Predictions of a model fitted to DFT for materials that may not exist:

With ML-r2SCAN meta-GGA, we obtain for TiVPt6 (P4/mmm) a lowest plasma frequency of 3.1 eV.
With ML-r2SCAN meta-GGA, we obtain for ZnSn8 (I4/mmm) a lowest plasma frequency of 8.7 eV.
With ML-r2SCAN meta-GGA, we obtain for Sc2SbRh4Si3 (P-4m2) a lowest plasma frequency of 2.6 eV.
Calculations on Y3IrIn (C2/m) with ML-r2SCAN meta-GGA yield a lowest plasma frequency of 1.8 eV.
Calculations on Y10CoCu6Sn9Rh3 (C2/m) with ML-r2SCAN meta-GGA yield a lowest plasma frequency of 1.7 eV.
With ML-r2SCAN meta-GGA, we obtain for Ce2Rh2Al (P-1) a lowest plasma frequency of 1.4 eV.
With ML-r2SCAN meta-GGA, we obtain for Ca3Ni4Sn2Pt (Cmcm) a lowest plasma frequency of 2.0 eV.
Calculations on CaV4Ni5 (P4/mmm) with ML-r2SCAN meta-GGA yield a lowest plasma frequency of 1.5 eV.
Calculations on Cr7Sn2W (Aem2) with ML-r2SCAN meta-GGA yield a lowest plasma frequency of 1.4 eV.
With ML-r2SCAN meta-GGA, we obtain for Ru2GeB2 (P4/mbm) a lowest plasma frequency of 2.9 eV.
Calculations on Sc2TiNi3 (Cmmm) with ML-r2SCAN meta-GGA yield a lowest plasma frequency of 4.1 eV.
With ML-r2SCAN meta-GGA, we obtain for FeCo2Zn (P4/mmm) a lowest plasma frequency of 4.1 eV.
Calculations on MgPt2IrN (P4/mmm) with ML-r2SCAN meta-GGA yield a lowest plasma frequency of 4.5 eV.
With ML-r2SCAN meta-GGA, we obtain for Nb2Mn3Co (P63/mmc) a lowest plasma frequency of 1.8 eV.
Calculations on Pt2AlO6 (P-31m) with ML-r2SCAN meta-GGA yield a lowest plasma frequency of 1.4 eV.
Calculations on NdFe2Co4Si4B2 (I4/mcm) with ML-r2SCAN meta-GGA yield a lowest plasma frequency of 1.4 eV.